Compound, Space group, Case, Theory, Surface energy [J/m2]
(1 -1 0) triclinic Ta2W2O11 surface, #2, -, ML-r²SCAN+U+rVV10, 0.91
(01-11) trigonal Sn2As surface, #164, -, ML-r²SCAN+rVV10, 0.53
(2 0 1) orthorhombic LiRh2As surface, #62, -, ML-DFT (r2SCAN), 1.26
(0 1 0) triclinic PrErSc2Al2Bi2O12 surface, #1, -, ML-DFT (r2SCAN), 1.22
(1 1 0) orthorhombic CsCuAl2Se4 surface, #46, -, ML-r²SCAN+rVV10, 0.36
(0 1 0) orthorhombic Sc3SiSe2 surface, #71, -, ML-DFT (r2SCAN), 0.67
(1 1 1) orthorhombic Ti6ZnC4 surface, #63, -, ML-DFT (r2SCAN), 2.30
BaLaCuTe3, Pnma, (102) surface, ML-r²SCAN+rVV10, 0.54
MgAsP, I212121, (211) surface, ML-DFT (r2SCAN), 0.69
(11-20) rhombohedral Tl2RuF6 surface, #160, -, ML-r²SCAN+rVV10, 0.33
(1 0 -1) triclinic LiH4IO6·H2O surface, #2, -, ML-DFT (r2SCAN), 0.28
Li5GaS4, P21/m, (102) surface, ML-DFT (r2SCAN), 0.37